Estimates, from a fitted model

For each compound: ML-estimated bandgap [eV]; ML-estimated Debye temperature Θ_D [K]; ML-estimated thermal conductivity [W/m·K]; ML-estimated energy of formation [eV/atom]
Mg$_{2.76}$Be$_{0.24}$P$_{2}$ is 1.9 450 3.70 -0.79
Zn0.04Mg0.96Be2P2 (P-3m1) is 1.8 610 8.1 -0.61
Li4.8Cs0.2OsO6 is 0.74 440 2.60 -1.86
AlLaH$_{6}$ is 3.2 490 4.21 -0.34
IrK$_{4}$O$_{4}$ is 1.0 250 1.69 -1.44
Tl$_{0.99}$Cu$_{0.01}$BiTe$_{3}$ is 0.32 130 0.478 -0.20
Bi0.32Sb1.68Se2.73S0.27 is 1.0 180 0.63 -0.26
Ga1.65Cu0.4Se2.6 is 1.8 260 2.98 -0.70
HgTl$_{2}$GeS$_{4}$ is 2.1 150 0.444 -0.38
Er4Ti0.97Ge0.03Se4O4 is 0.31 270 1.59 -2.88
PdK$_{2}$O$_{10}$ is 2.0 260 1.52 -0.57
LiLaSe₂ is 2.6 240 1.71 -1.95
Sr0.75Ba1.062H2.618Br is 3.1 250 1.64 -1.21
Sr$_{3}$N$_{0.92}$O$_{0.06}$Sb$_{0.4}$Bi$_{0.6}$ is 0.9 270 1.36 -1.11
KGeAsSe$_{5}$ is 1.8 170 0.78 -0.50
SrLiP is 2.1 380 3.54 -1.11
Mn$_{0.06}$TePb$_{0.94}$ is 0.37 170 1.68 -0.36
La3Tm2Cl9O12 is 4.5 250 1.56 -1.93
ZrZnSm$_{2}$O$_{6}$ is 4.8 430 2.26 -3.41
SbLa$_{3}$O$_{6}$ is 3.4 320 1.73 -3.19
Zr3OsS8 is 0.8 270 4.77 -1.38
Li$_{0.08}$Zn$_{2}$InS$_{4}$Cu$_{0.92}$ is 2.2 310 4.23 -0.83
Cd$_{2}$STe (I$\bar{4}$2d) is 1.7 180 3.27 -0.62
Sr$_{2}$MnO$_{1.88}$Te$_{0.12}$Cu$_{1.5}$S$_{2}$ is 1.6 280 1.70 -1.89
POI is 2.9 160 3.01 -0.86
EuSBO$_{2}$ is 2.4 330 4.96 -2.67
MnYRbSe$_{3}$ is 2.0 190 1.28 -1.61
CoF$_{4}$Cs$_{2}$ is 4.4 220 1.12 -2.72
Na2.88Cs0.12N is 1.0 250 2.99 0.08
InCsCl$_{4}$ is 4.9 140 0.76 -1.73
Ag$_{8}$GeP$_{4}$Se$_{16}$ is 1.7 160 0.299 -0.19
Pb$_{4}$SeI$_{6}$ is 2.1 110 0.351 -0.58